{"compound": "trigonal CsTh2Te3", "space_group": "P-3m1, #164", "method": "ML-DFT-r2SCAN", "shear modulus [GPa]": 16.7}
{"compound": "Pb3SiO5", "space_group": "P21", "system": "(104) surface", "method": "ML-DFT-r2SCAN", "ionization energy [eV]": 5.27}
{"compound": "orthorhombic Ti6Al2Sn2C5", "space_group": "Cmmm, #65", "method": "ML-DFT-r2SCAN", "remark": "without LO-TO splitting", "highest zone-center phonon frequency [cm-1]": 747}
{"compound": "tetragonal NaKO", "space_group": "P4/nmm, #129", "method": "ML-HSE06+D3", "estimated band gap [eV]": 3.92}
{"compound": "monoclinic LiSi2N2H11", "space_group": "P21/c, #14", "method": "ML-DFT-HSE06", "electronic permittivity": 2.56}
{"compound": "H2SeI6", "space_group": "C2/c", "method": "ML-r2SCAN+rVV10", "hole mass [m_e]": 1.59}
{"compound": "tetragonal RbNdTe4", "space_group": "P4/nbm, #125", "system": "(110) surface, from the bulk band edges", "method": "ML-DFT-HSE06", "remark": "4f levels left out", "ionization energy [eV]": 4.24}
{"compound": "Na2NiCrF7", "space_group": "Imma", "system": "at 300 K", "method": "ML-r2SCAN+U", "isotopically pure lattice thermal conductivity [W/(m K)]": 1.81}
{"compound": "cubic Sc6Nb2C7", "space_group": "Fm-3m, #225", "system": "(100) surface", "method": "ML-DFT-r2SCAN", "surface energy [J/m2]": 1.40}
{"compound": "cubic ScFeZn4", "space_group": "F-43m, #216", "system": "(331) surface", "method": "ML-DFT-r2SCAN", "surface energy [J/m2]": 1.44}
{"compound": "a-Al0.39Hf0.32Mg0.17Ti0.12O1.635", "method": "ML-r2SCAN+rVV10", "remark": "a learned potential made the glass", "density [g/cm³]": 5.72}
{"compound": "rhombohedral Sb", "space_group": "R-3m, #166", "system": "isolated Be solute atom", "method": "ML-r2SCAN+rVV10", "heat of solution from its element [eV]": 1.11}